According to ML-r2SCAN meta-GGA, the monoclinic PtRhTi2(010) surface (C2/m, #12) has a surface energy of 2.06 J/m².